A fitted model's guesses

TiBiYO6 (P-62c, No. 190); ML-r2SCAN shifted to the HSE06 gap; predicted blueshift of the absorption onset from the bandgap 0.30 eV
WMnZnO6 (P-31c, No. 163); ML-r2SCAN+U shifted to the HSE06 gap; predicted blueshift of the absorption onset from the bandgap 0.12 eV
MgNbVP2O8F2 (P-1, No. 2); ML-r2SCAN+U shifted to the HSE06 gap; predicted blueshift of the absorption onset from the bandgap 0.14 eV
C16H12F2OS (P-1); ML-r2SCAN+rVV10 shifted to the HSE06 gap; predicted blueshift of the absorption onset from the bandgap 0.05 eV
TaCoBa3O7 (Aea2, No. 41); ML-r2SCAN+U shifted to the HSE06 gap; predicted blueshift of the absorption onset from the bandgap 0.45 eV
C9H13HfO3 (P21, No. 4); ML-r2SCAN+rVV10 shifted to the HSE06 gap; predicted blueshift of the absorption onset from the bandgap 0.05 eV
SrLiAsO4 (P63, No. 173); ML-r2SCAN shifted to the HSE06 gap; predicted blueshift of the absorption onset from the bandgap 0.56 eV
InSr2AsSe5 (Cmc21, No. 36); ML-r2SCAN+rVV10 shifted to the HSE06 gap; predicted blueshift of the absorption onset from the bandgap 0.53 eV
WLaNa7SO13 (P21/c, No. 14); ML-r2SCAN shifted to the HSE06 gap; predicted blueshift of the absorption onset from the bandgap 0.18 eV
VNdSr2O6 (Cmc21, No. 36); ML-r2SCAN shifted to the HSE06 gap (remark: 4f levels left out); predicted blueshift of the absorption onset from the bandgap 0.15 eV
Ru2Sn4Ag2Li4O21 (C2, No. 5); ML-r2SCAN shifted to the HSE06 gap; predicted blueshift of the absorption onset from the bandgap 0.07 eV
tin ditelluride (SnTe2) (P21/c, No. 14); ML-r2SCAN+rVV10 shifted to the HSE06 gap; predicted blueshift of the absorption onset from the bandgap 0.20 eV
Pb2TeCl2 (P-3m1, No. 164); ML-r2SCAN+rVV10 shifted to the HSE06 gap; predicted blueshift of the absorption onset from the bandgap 0.28 eV
NaLuScCu2F11 (C2/c); ML-r2SCAN shifted to the HSE06 gap; predicted blueshift of the absorption onset from the bandgap 0.04 eV
Pb4SrO5 (Immm, No. 71); ML-r2SCAN+rVV10 shifted to the HSE06 gap; predicted blueshift of the absorption onset from the bandgap 0.25 eV
C6H8F2N2O2Zn (Pc); ML-r2SCAN+rVV10 shifted to the HSE06 gap; predicted blueshift of the absorption onset from the bandgap 0.10 eV
Cr5CsSe8 (Cmc21, No. 36); ML-r2SCAN shifted to the HSE06 gap; predicted blueshift of the absorption onset from the bandgap 0.23 eV
TlY4RbCs2S8 (P-1, No. 2); ML-r2SCAN shifted to the HSE06 gap; predicted blueshift of the absorption onset from the bandgap 0.54 eV
LiLuFr2F6 (Fm-3m, No. 225); ML-r2SCAN shifted to the HSE06 gap; predicted blueshift of the absorption onset from the bandgap 0.10 eV
Mn(NH3)2C2O4 (C2/c, No. 15); ML-r2SCAN+U+rVV10 shifted to the HSE06 gap; predicted blueshift of the absorption onset from the bandgap 0.13 eV
Zn2Al3K2F15 (P312, No. 149); ML-r2SCAN shifted to the HSE06 gap; predicted blueshift of the absorption onset from the bandgap 0.80 eV
NpMnNaO6 (P312, No. 149); ML-r2SCAN shifted to the HSE06 gap; predicted blueshift of the absorption onset from the bandgap 0.08 eV
Cs2LiF3 (C2/m); ML-r2SCAN shifted to the HSE06 gap; predicted blueshift of the absorption onset from the bandgap 0.17 eV
Nb3O2F5 (Immm, No. 71); ML-r2SCAN+U shifted to the HSE06 gap; predicted blueshift of the absorption onset from the bandgap 0.20 eV